Estimated by a model fitted to DFT

According to estimated r2SCAN+rVV10, Pm-3m BaMoO3(100) on I41/amd YSi2(001) has a W_sep of 2.4 J/m^2.
According to estimated r2SCAN+rVV10, LaSe(100) (Fm-3m) on Ta2Ni(110) (I4/mcm) has a W_sep of 2.6 J/m^2.
At the estimated r2SCAN+rVV10 level, TiN(100) (Fm-3m) on Zr2InN(0001) (P63/mmc) shows a W_sep of 3 J/m^2.
According to estimated r2SCAN+rVV10, Pm-3m PaIr3(111) on P63/mmc Ti2AlN(0001) has a W_sep of 5.8 J/m^2.
At the estimated r2SCAN+rVV10 level, NaLuS2(0001) (R-3m) on Ba2ZrS4(110) (I4/mmm) shows a W_sep of 0.3 J/m^2.
According to estimated r2SCAN+rVV10, MnIr(112) (P4/mmm) on LiOH(001) (P4/nmm) (remark: this method failed a lab check: work of separation) has a W_sep of 0.7 J/m^2.
According to estimated r2SCAN+rVV10, R-3m PdCoO2(01-12) on Fm-3m Rh(110) has a W_sep of 2.7 J/m^2.
According to estimated r2SCAN+rVV10, Fm-3m ThN(111) on I4/mcm Pt3Ge(101) has a W_sep of 4.5 J/m^2.
According to estimated r2SCAN+rVV10, BaSnO3(110) (Pm-3m) on KMgH3(110) (Pm-3m) has a W_sep of 2.5 J/m^2.
According to estimated r2SCAN+rVV10, ThGe(100) (Fm-3m) on Ti2N(210) (P42/mnm) has a W_sep of 2.4 J/m^2.
According to estimated r2SCAN+rVV10, SrTl(100) (Pm-3m) on CaF2(110) (Fm-3m) (remark: this method failed a lab check: work of separation) has a W_sep of 0.5 J/m^2.
At the estimated r2SCAN+rVV10 level, Y4C5(100) (Pbam) on AlTi4N3(0001) (P63/mmc) shows a W_sep of 2.5 J/m^2.
At the estimated r2SCAN+rVV10 level, P-6m2 TaN(10-10) on P6/mmm ZrB2(10-11) shows a W_sep of 2.8 J/m^2.
According to estimated r2SCAN+rVV10, CaF2(110) (Fm-3m) on CaZrO3(100) (Pnma) has a W_sep of 1.4 J/m^2.
According to estimated r2SCAN+rVV10, Pm-3m CoGa(111) on Fm-3m SrF2(111) (remark: this method failed a lab check: work of separation) has a W_sep of 1 J/m^2.
At the estimated r2SCAN+rVV10 level, PtSb(10-10) (P63/mmc) on YSi2(10-11) (P6/mmm) shows a W_sep of 1.3 J/m^2.
According to estimated r2SCAN+rVV10, Ba2Nb5O9(001) (P4/mmm) on Ru4Si3(001) (Pnma) has a W_sep of 1.6 J/m^2.
At the estimated r2SCAN+rVV10 level, Ta2Ni(110) (I4/mcm) on Ga2O3(0001) (R-3c) (remark: this method failed a lab check: work of separation) shows a W_sep of 4 J/m^2.
At the estimated r2SCAN+rVV10 level, SrPd2(110) (Fd-3m) on ScPt3(100) (Pm-3m) shows a W_sep of 2.9 J/m^2.
According to estimated r2SCAN+rVV10, Ti8C5(01-12) (R-3m) on LuNiSb(100) (F-43m) (remark: this method failed a lab check: work of separation) has a W_sep of 2.4 J/m^2.
At the estimated r2SCAN+rVV10 level, Ag(110) (Fm-3m) on LaGaO3(100) (Pnma) (remark: this method failed a lab check: work of separation) shows a W_sep of 0.9 J/m^2.
At the estimated r2SCAN+rVV10 level, SrTl(111) (Pm-3m) on Ni2Si(001) (Pnma) shows a W_sep of 2.3 J/m^2.
At the estimated r2SCAN+rVV10 level, Im-3m Cr(111) on R-3m Bi2Se3(0001) (remark: this method failed a lab check: work of separation) shows a W_sep of 2.3 J/m^2.
According to estimated r2SCAN+rVV10, BaHI(001) (P4/nmm) on LaSF(001) (P4/nmm) has a W_sep of 0.2 J/m^2.